ML-RPBE gives a (311) slab of orthorhombic V7Al5 (Cmmm) an adsorption energy of H by RPBE of -0.88 eV.

ML-r2SCAN gives a (10-10) slab of hexagonal GaVTaC (P-6m2) an adsorption energy of H by r2SCAN of -0.42 eV.